ML-DFT-r2SCAN predicts that the (10-11) surface of MgPd6In (P-6m2) has a work function φ of 4.5 eV. ML-DFT-r2SCAN predicts that intermetallic LaPd₂Al₉ (P6/mmm) has a plasma frequency ω_p of 4.2 eV. ML-DFT-HSE06 gives Ra-site Ho in RaSeS₂ (P4̄2₁m) (remark: further charges may be stable; 4f levels left out) a (0/1+) defect level above the top of the valence band of 1.8 eV. ML-HSEsol gives ZnIn₂SnSb₄ (zinc indium tin antimonide) (I4̄2m) a predicted band-gap energy of 0.4 eV. ML-DFT-r2SCAN gives K₂Sn₂TeSe₄ (C2/c) an electronic contribution to the dielectric constant from r2SCAN of 5.9. ML-DFT-r2SCAN predicts that NdCo3P2 (Pmmn) has a shear modulus μ of 94 GPa. ML-DFT-r2SCAN predicts that intermetallic Sr₂Pd₆In (C2/m) has a predicted band-gap energy of 0.0 eV. ML-DFT-r2SCAN predicts that a (1 2 3)-oriented intermetallic La₃Ni₁₁ surface (Immm) has an E_surf of 1.5 J/m2. ML-r2SCAN+rVV10 predicts that P₂O₂At₆ (P2₁/c) has a shear modulus μ of 6 GPa. ML-r2SCAN+rVV10 with HSE06 band edges predicts that Ni(001) on LaOBr(001) (matlockite structure) has an E_c − E_F at the interface of 1.4 eV. ML-DFT-HSE06 gives a (1 0 1̄)-oriented surface of CuP₄ (copper phosphide) (C2/c) (from the bulk band edges) an E_vac − E_VBM of 5.3 eV. ML-HSE06 + SOC gives the junction between InSb and Hg₀.₂₅Cd₀.₃₁₂₅Mg₀.₄₃₇₅Se (substrate: GaP(001)) (remark: this method failed a lab check) a ΔE_c (Hg₀.₂₅Cd₀.₃₁₂₅Mg₀.₄₃₇₅Se relative to InSb) of 0.1 eV.